Machine-learning estimates, not calculations

Crystal & Space group & Case & Theory & Remark & Result \\
\hline
beta-Si3N4 & P63/m & B on Si's site next to C on Si's site & surrogate hybrid DFT (HSE06) & shallow levels aren't counted & ε(-2/-3) − Ev 4.65 eV \\
alpha-quartz silicon dioxide & - & B on the Si site neighboring Sb on the Si site (B(Si)–Sb(Si)) & surrogate hybrid DFT (HSE06) & - & Eb for neutral defects (positive means attraction) 4.4 eV \\
orthorhombic HfO2 (hafnia) & Pca21 & Fe in an interstitial position neighboring the O self-interstitial (Fe(i)–O(i)) & ML-predicted hybrid DFT (HSE06) & shallow levels aren't counted & Ec − ε(+3/+2) 4.57 eV \\
monoclinic zirconium dioxide & - & H in an interstitial position neighboring N in an interstitial position (H(i)–N(i)) & surrogate hybrid DFT (HSE06) & - & Eb for H(i)^+1 + N(i)^+1 → (H(i)–N(i))^+2 (positive means attraction) 0.19 eV \\
wurtzite GaN & P63mc & Mo on Ga's site next to interstitial Be & surrogate hybrid DFT (HSE06) & - & Eb for Mo(Ga)^0 + Be(i)^+2 → (Mo(Ga)–Be(i))^+2 (positive means attraction) 0.52 eV \\
alpha-aluminum oxide & R-3c & Te on the O site neighboring Co in an interstitial position (Te(O)–Co(i)) & surrogate hybrid DFT (HSE06) & - & Eb for Te(O)^0 + Co(i)^0 → (Te(O)–Co(i))^0 (positive means attraction) 0.65 eV \\